| formula | symmetry | theory | hole density of states mass [m_e] |
|---|---|---|---|
| C8H12F6N4O6S2Mg | P-1, #2 | ML-r2SCAN+rVV10 | 14.2 |
| CsAuP2S7 | C2/c, #15 | ML-r2SCAN+rVV10 | 3.9 |
| Rb3HoSi2O7 | C2, #5 | ML-r2SCAN | 8.8 |
| Tl2BiNpO6 | Fm-3m, #225 | ML-r2SCAN | 1.81 |
| Na2O2 | Cmce, #64 | ML-r2SCAN | 8.2 |
| Ba6SO8 | Fm-3m, #225 | ML-r2SCAN | 3.38 |
| KLi2CrF6 | R3 | ML-r2SCAN+U | 26.9 |
| Mn3CrO8 | R-3m | ML-r2SCAN+U | 5.0 |
| In7Fe3BiO16 | P-6m2, #187 | ML-r2SCAN+U | 6.2 |
| Tl2UO4 | Cmce, #64 | ML-r2SCAN | 1.74 |
| Ba2PtThO6 | Fm-3m | ML-r2SCAN | 10.2 |
| Ba3Y4O9 | R32, #155 | ML-r2SCAN | 4.7 |
| AsBrO2F6 | C222, #21 | ML-r2SCAN+rVV10 | 14.3 |
| CaGeF6 | P312 | ML-r2SCAN | 29.6 |
| SrCr(CO3)2 | P-1 | ML-r2SCAN+U | 14.3 |
| PbHfO4 | I4_1md, #109 | ML-r2SCAN | 2.15 |
| CsGaCr2O8 | P-3m1 | ML-r2SCAN | 5.3 |
| RhHfO4 | P-1, #2 | ML-r2SCAN | 5.7 |
| TaTe2H6 | P-1, #2 | ML-r2SCAN+rVV10 | 2.80 |
| CsAuHfS3 | P-1, #2 | ML-r2SCAN | 1.46 |
| AgTiVF6 | C2/c, #15 | ML-r2SCAN+U | 15.9 |
| Ba3Ca3Pt3S3O26 | Ccc2 | ML-r2SCAN | 10.3 |
| Zn2MnO4 | P4322 | ML-r2SCAN+U | 6.6 |
| Cs4La3BiO8 | R-3m, #166 | ML-r2SCAN | 2.82 |
| Ba2CaO3 | Fddd, #70 | ML-r2SCAN | 3.60 |
| ScAuGe | F-43m, #216 | ML-r2SCAN | 1.59 |
| SnInBS4 | P2_1, #4 | ML-r2SCAN+rVV10 | 2.26 |
| Sr2SmCu2TaO8 | P4/mmm, #123 | ML-r2SCAN | 2.95 |
| ScO2H | Pnnm | ML-r2SCAN | 3.06 |
| Cu2HgTiTe4 | P-42m, #111 | ML-r2SCAN | 1.20 |
| AlSb2Te2BrF4 | C2/c, #15 | ML-r2SCAN+rVV10 | 1.40 |
| C13H13CuGe2O2S | P-1, #2 | ML-r2SCAN+rVV10 | 8.8 |